Surrogate-model predictions for possibly hypothetical materials (not simulated directly)

At the ML-hybrid DFT (HSE06) level, LiPtF5 (C2/c) shows an estimated VBM–CBM gap of 3.21 eV.
According to ML-DFT-PBEsol, La2In2Ga (C2/m) has a room-temperature resistivity of 108 μΩ cm.
At the ML-r²SCAN+rVV10 level, PbPaBr6 (R-3) shows a ΔH_f of -1.44 eV/atom.
According to ML-hybrid DFT (HSE06), LaBiMoO6 (Cc) has a static relative permittivity of 24.2.